Machine-learning estimates, not calculations

{"formula": "Al2O3", "sg": "R-3c, #167", "case": "I_i migration, corundum, charge state +3", "xc": "surrogate HSE06 hybrid DFT", "migration barrier [eV]": 2.89}